Estimates, from a fitted model

Columns: ML-estimated formation enthalpy [eV/atom]; ML-estimated hardness [GPa]; ML-estimated characteristic Debye temperature [K]; ML-estimated modulus of elasticity [GPa]; ML-estimated temperature of fusion [K]
F3As: -2.19, 0.87, 186, 16.8, 299
intermetallic ErOs2: -0.31, 8.5, 270, 220, 2689
Dy2S2O7 [Fd-3m]: -2.63, 4.82, 372, 95, 1328
Co0.9Mn0.1S1.33 (cobalt manganese sulfide) [Fd-3m]: -0.56, 5.5, 414, 129, 1369
intermetallic ScY3: -0.11, 0.56, 250, 64, 1637
Rb6Ce3Bi4Br18Cl9: -1.71, 0.66, 127, 17.4, 714
RbZnBi2Cl9: -1.32, 0.77, 152, 21.8, 639
KTiCoO3F: -2.61, 5.3, 427, 108, 1460
LiMnN (lithium manganese nitride): -0.58, 6.6, 566, 157, 1392
CuI2 (copper iodide): -0.23, 0.79, 134, 22.9, 649
N17Ce4: -0.38, 3.80, 343, 79, 1084
TeBr4 [P2/c]: -0.40, 0.58, 112, 14.5, 453
Na6CrSb3 (sodium chromium antimonide): -0.44, 1.86, 208, 32.3, 975
Zr2P (zirconium phosphide): -1.22, 10.0, 371, 204, 2411
BaMn2F6 (barium manganese fluoride): -3.36, 2.05, 321, 62, 1239
K3LiGa2Te2S3: -1.15, 1.69, 198, 29.7, 969
LiRhF4: -2.27, 3.72, 386, 81, 1008
Br3Eu [Pnma]: -2.03, 0.89, 148, 28.5, 861
ErSbO4 [P3221]: -2.68, 6.9, 393, 161, 1930
intermetallic CoAu: 0.10, 2.10, 249, 145, 1388
BaAl6: -0.20, 3.82, 401, 89, 1224
Cs3NiPtF9 (cesium nickel platinum fluoride): -2.41, 2.08, 190, 32.6, 968
K2.5La0.7Nb0.3Cl6 (potassium lanthanum niobium chloride): -2.28, 0.70, 200, 22.3, 852
F2Ga: -2.61, 2.84, 269, 43.1, 675
Cu2SeO3: -0.76, 3.05, 265, 50, 898
NaGaH2SiO5 [Imma]: -2.19, 5.5, 493, 93, 1069
Li4NbO5 (lithium niobium oxide): -2.58, 5.1, 597, 152, 1638
CaCeO3 (calcium cerium oxide) [Pnma]: -3.56, 6.8, 455, 155, 2204
LaPbO3 (lanthanum lead oxide): -2.45, 4.84, 308, 119, 1718
NdTlTe2: -1.19, 1.32, 153, 46.6, 1428
Be13I (beryllium iodide): -0.06, 11.9, 838, 226, 1871
intermetallic RbZrGaFe7: -0.08, 6.0, 322, 120, 1391